Estimates for ideal, clean interfaces

tetragonal manganese aluminum (001)/tetragonal tantalum dioxide (100) / estimated r2SCAN+rVV10 / work of separation 2.3 J/m²
P-31m CaSb2O6(10-12) on R-3m Ca2PI(0001) / estimated r2SCAN+rVV10 / work of separation 0.28 J/m²
cubic Laves phase NdPt2(110)/orthorhombic perovskite SRO(100) / estimated r2SCAN+rVV10 / work of separation 3.71 J/m²
tetragonal chromium dioxide (100)/rhombohedral NaInSe2(10-14) / estimated r2SCAN+rVV10 (remark: this method failed a lab check: work of separation) / work of separation 0.54 J/m²
cubic rhodium silicide (100)/body-centered tetragonal indium(001) / estimated r2SCAN+rVV10 / work of separation 1.8 J/m²
fcc palladium(111)/tetragonal tungsten monoboride (001) / estimated r2SCAN+rVV10 / work of separation 4.33 J/m²
monoclinic Nb2Se3(10-1)/tetragonal zirconium silicon selenide (001) / estimated r2SCAN+rVV10 / work of separation 0.3 J/m²
rutile ruthenium dioxide (101)/cubic LaZn(110) / estimated r2SCAN+rVV10 / work of separation 3.23 J/m²